Rough figures, taken from calculations and perturbed at random

The Si interstitial [+4] in ZrO2 (monoclinic) was studied in approximate HSE06, where its migration barrier (within the (1 0 0) plane) equals 2.4 eV.

The 0 state of interstitial Ni in AlAs (F-43m) (zinc-blende) was studied in approximate r2SCAN, where its migration enthalpy (in all three dimensions) equals 0.41 eV.

Within approximate r2SCAN, P_As with a neighbouring V_As [+1] in BAs (zinc-blende) (remark: r2SCAN's barrier changed by +0.53 eV from the smaller supercell to the larger, so it may not be converged in the cell's size; The final single points moved r2SCAN's barrier by -0.16 eV, so it depends on the k-points, or on which electronic state a run finds; In r2SCAN the search met a form with two or more host atoms on other elements' sites, 4.3 eV under the path's top; In r2SCAN a state with 2 unpaired electrons is lower at the lowest form or the saddle, and no path was calculated in it) is found to have a hopping barrier for long-range diffusion (in all three dimensions) of 5.9 eV.

Interstitially diffusing He, q = 0 in HfSiO4 (zircon-type) was studied in approximate r2SCAN, where its migration energy (along [0 0 1]) equals 0.16 eV.

Within approximate r2SCAN, vacancy-assisted F on O sites (with V_O) [+3] in LaAlO3 (R-3c) (rhombohedral) (remark: The guest and the vacancy have formal charges of one sign, so they may repel, and be kept together only by the definition) is found to have a migration barrier (in all three dimensions) of 0.52 eV.

Within approximate r2SCAN, C_i in Ir (fcc) is found to have a migration barrier (in all three dimensions) of 1.56 eV.

Within approximate HSE06, vacancy-mediated Hf_Ge (V_Ge partner) carrying total charge -4 in rutile GeO2 is found to have a migration energy (along [1 1 0]) of 3.34 eV.

Within approximate r2SCAN, the +3 state of B on interstitial sites in GaN (P63mc) (wurtzite) is found to have a migration barrier (within the (0 0 1) plane) of 1.68 eV.

Within approximate HSE06, N-site S with an adjacent N vacancy with charge +2 in cubic BN is found to have a migration energy (in all three dimensions) of 7.23 eV.

Within approximate HSE06, the Be_Al–V_Al complex carrying total charge -4 in Al2O3 (θ-phase) (remark: The guest and the vacancy have formal charges of one sign, so they may repel, and be kept together only by the definition) is found to have a migration enthalpy (along [0 1 0]) of 1.96 eV.

Zr in interstitial configuration carrying total charge +2 in SiC (3C) was studied in approximate r2SCAN (remark: If the spin changes on the way, to 2 unpaired electrons, the barrier in r2SCAN could be as low as 1.84 eV), where its migration barrier (in all three dimensions) equals 2.01 eV.